ML estimates for materials that may not exist.

We ran ML-r2SCAN with HSE06 band edges on F on O's site in Al4Ga6O15 (Cm) (in the growth that favours it most) (remark: further charges may be stable) and found that its formation energy (charge -1, Fermi level at VBM) is 6.44 eV.

We ran ML-DFT (r2SCAN) on Y3Ta6AlSe7S6 (P3m1) and found that its shear wave velocity is 2.54 km/s.

We ran ML-DFT (r2SCAN) on Tm2Co3Ga9 (Cmme) and found that its color coordinate L* is 78.2.

We ran ML-DFT (r2SCAN) on LaCo4Sn (F-43m) and found that its opaque-surface solar absorptance α_sol is 41.0 %.

We ran ML-r2SCAN+U on CoMn2O5 (Cmcm) and found that its F_vib(50 K) is 73.8 meV atom⁻¹.

When C22H22Ca2N8O6S2 (P-1) is calculated with ML-hybrid DFT (HSE06), the estimated band-gap energy (incl. SOC) is 3.70 eV.

We ran ML-DFT (r2SCAN) on LiCuPtO4 (Imma) and found that its Debye temperature is 389 K.

When TlSc(SeO3)2 (P63mc) is calculated with ML-r2SCAN shifted to the HSE06 gap, the index of refraction along c at a wavelength of 589 nm is 1.89.

We ran ML-DFT (r2SCAN) on Y8C3O (R-3m) and found that its Debye temperature is 341 K.

We ran ML-r2SCAN+rVV10 and r2SCAN on YSeBr (Pnma) and found that its effective longitudinal optical phonon frequency is 25.9 meV.

We ran ML-DFT (r2SCAN) on La3Nb2In3 (P-62m) and found that its intensity reflection coefficient at 633 nm is 59.0 %.

When Ca5In12Ni7Sn12 (I4/mmm) is calculated with ML-DFT (r2SCAN), the energy of the lowest non-ferromagnetic order relative to the ferromagnetic state is 0 meV per magnetic atom.

When ordered Cs0.8Li0.2Br (R-3m) is calculated with ML-r2SCAN+rVV10 shifted to the HSE06 gap, the refractive-index anisotropy at 589 nm is 0.0050.

When CsTlMgBr6 (P312) is calculated with ML-DFT (r2SCAN), the r2SCAN band gap without spin-orbit coupling is 2.06 eV.

When FeIr2Y (P-6m2) is calculated with ML-DFT (r2SCAN), the volume magnetization μ0M is 0.008 T.

When Li2Zn(CO3)2 (R-3) is calculated with ML-DFT (r2SCAN), the density ρ is 3.24 g/cm^3.

We ran ML-r2SCAN shifted to the HSE06 gap+SOC on KTlWS4 (P21/m) and found that its η_max of an ideal 0.5 μm thick solar cell (direct transitions only) is 7.6 %.

We ran ML-r2SCAN+rVV10 on amorphous Te72La19Nb9 oxide (remark: a learned potential made the glass) and found that its average coordination number of the cations is 4.81.

When Sr2CoTaO6 (Fm-3m) is calculated with ML-DFT (r2SCAN), the density ρ is 7.22 g/cm^3.

We ran ML-DFT (r2SCAN) on Ti3Ge2 (P4/mbm) and found that its figure of merit ρλ along the optimal transport axis is 12.4 ×10⁻¹⁶ Ω m².

When the (1-12) face of InAgO2(O2) (P-1) is calculated with ML-DFT (r2SCAN), the direction-averaged surface stress (tensile positive) is 1.29 N/m.

We ran ML-r2SCAN with HSE06 band edges on a Sr self-interstitial (Sr(i)) in SrMn2O3 (P-3m1) (at the allowed chemical potentials that minimize its formation energy) (remark: further charges may be stable) and found that its formation energy (charge +1, Fermi level at VBM) is 4.00 eV.

When Na5VWSe8 (C2) is calculated with ML-r2SCAN+rVV10 shifted to the HSE06 gap, the η_max of an ideal 0.5 μm thick solar cell (direct transitions only) is 28.9 %.

We ran ML-DFT (r2SCAN) on RbNaBa5Nb8O26 (Imm2) and found that its V/N is 14.5 Å3/atom.